{"formula": "hexagonal Mg2Bi3Pt7Au5", "sg": "No. 175", "xc": "ML-r2SCAN meta-GGA", "permittivity at 633 nm (ε1)": -5.8}
{"formula": "Sr3Ca6LaGa7BiPd", "sg": "I-4", "xc": "ML-r2SCAN meta-GGA", "permittivity at 633 nm (ε1)": -1.2}
{"formula": "cubic Mo6MgGe", "sg": "No. 200", "xc": "ML-r2SCAN meta-GGA", "permittivity at 633 nm (ε1)": 2.8}
{"formula": "orthorhombic Y5Al25Cu6Pd4", "sg": "No. 71", "xc": "ML-r2SCAN meta-GGA", "permittivity at 633 nm (ε1)": 2.2}
{"formula": "hexagonal CeCo3B2", "sg": "No. 191", "xc": "ML-r2SCAN meta-GGA", "permittivity at 633 nm (ε1)": 3.2}
{"formula": "tetragonal PdAu2Zn", "sg": "No. 119", "xc": "ML-r2SCAN meta-GGA", "permittivity at 633 nm (ε1)": -8.2}
{"formula": "rhombohedral Sr2Pd6SiB", "sg": "No. 166", "xc": "ML-r2SCAN meta-GGA", "permittivity at 633 nm (ε1)": 1.3}
{"formula": "Sc3RuIn3", "sg": "P-3m1", "xc": "ML-r2SCAN meta-GGA", "permittivity at 633 nm (ε1)": 1.2}
{"formula": "Ca3Ti2Al16In6Fe12", "sg": "I4/mmm", "xc": "ML-r2SCAN meta-GGA", "permittivity at 633 nm (ε1)": 2.8}
{"formula": "rhombohedral Ti2Cr6Mo4Ir6C3", "sg": "No. 166", "xc": "ML-r2SCAN meta-GGA", "permittivity at 633 nm (ε1)": 2.8}
{"formula": "tetragonal Y2ScAu3", "sg": "No. 123", "xc": "ML-r2SCAN meta-GGA", "permittivity at 633 nm (ε1)": -3.8}
{"formula": "hexagonal Sc2NiRh3", "sg": "No. 194", "xc": "ML-r2SCAN meta-GGA", "permittivity at 633 nm (ε1)": -6.5}
{"formula": "orthorhombic AgCaTe2", "sg": "No. 38", "xc": "ML-r2SCAN+rVV10", "permittivity at 633 nm (ε1)": 1.2}
{"formula": "trigonal LiYbCu2P2", "sg": "No. 164", "xc": "ML-r2SCAN meta-GGA", "permittivity at 633 nm (ε1)": 8.0}
{"formula": "triclinic YPdCu", "sg": "No. 2", "xc": "ML-r2SCAN meta-GGA", "permittivity at 633 nm (ε1)": -1.8}
{"formula": "orthorhombic SrNi4SnAs5", "sg": "No. 36", "xc": "ML-r2SCAN meta-GGA", "permittivity at 633 nm (ε1)": -0.5}